Surrogate-model predictions

When Fd-3m ZrW2 (110) on top of Fm-3m thorium (110) is calculated with ML-estimated r2SCAN+rVV10, the work of separation (WoS) is 3.74 J m-2. When Pnnm platinum digermanide (010) on top of I-42d silver gallium sulfide (101) is calculated with ML-estimated r2SCAN+rVV10 (remark: this method failed a lab check: work of separation), the work of separation (WoS) is 1.03 J m-2. We ran ML-estimated r2SCAN+rVV10 on La(001) on MgO(110) (rock salt structure) (remark: this method failed a lab check: a work of adhesion's change between two substrates) and found that its interfacial cleavage energy is 1.86 J m-2. When P21/c Pd7Se2 (100) on top of F-43m gallium phosphide (110) is calculated with ML-estimated r2SCAN+rVV10 (remark: this method failed a lab check: work of separation), the work of separation (WoS) is 1.84 J m-2. We ran ML-estimated r2SCAN+rVV10 on P3121 selenium (10-10) on top of I-42d zinc tin phosphide (110) and found that its work of separation (WoS) is 0.4 J m-2. When P3121 aluminum phosphate (0001) on top of Fdd2 palladium tetrafluoride (100) is calculated with ML-estimated r2SCAN+rVV10, the work of separation (WoS) is 1.25 J m-2. We ran ML-estimated r2SCAN+rVV10 on I-4 trinickel phosphide (110) on top of Pm-3m ruthenium aluminide (110) and found that its work of separation (WoS) is 3.45 J m-2. When Fm-3m iridium (100) on top of Pnma IrGe (001) is calculated with ML-estimated r2SCAN+rVV10, the work of separation (WoS) is 4.12 J m-2. When the tin (100)/hafnium germanate (112) interface is calculated with ML-estimated r2SCAN+rVV10 (remark: this method failed a lab check: a work of adhesion's change between two substrates), the interfacial cleavage energy is 1.09 J m-2. When I4/m Ti5Te4 (100) on top of Fm-3m cesium hexafluorogermanate (110) is calculated with ML-estimated r2SCAN+rVV10 (remark: this method failed a lab check: work of separation), the work of separation (WoS) is 0.2 J m-2. When I4/mmm indium (110) on top of Pm-3m iron rhodium (100) is calculated with ML-estimated r2SCAN+rVV10, the work of separation (WoS) is 2.78 J m-2. When P63/mmc cadmium (10-10) on top of Pnma potassium sulfate (001) is calculated with ML-estimated r2SCAN+rVV10 (remark: this method failed a lab check: work of separation), the work of separation (WoS) is 0.26 J m-2. When C2/m Ni3Sn4 (20-1) on top of I4/m Nb5Se4 (100) is calculated with ML-estimated r2SCAN+rVV10, the work of separation (WoS) is 0.81 J m-2. We ran ML-estimated r2SCAN+rVV10 on I41md niobium phosphide (101) on top of P4/mmm CuAu (110) and found that its work of separation (WoS) is 3.05 J m-2. When P6/mmm titanium diboride (10-12) on top of I4/mmm Sr4P2O (001) is calculated with ML-estimated r2SCAN+rVV10 (remark: this method failed a lab check: work of separation), the work of separation (WoS) is 1.59 J m-2. When P-6m2 zirconium monotelluride (11-20) on top of Pnma ZrPtGe (101) is calculated with ML-estimated r2SCAN+rVV10, the work of separation (WoS) is 2.06 J m-2.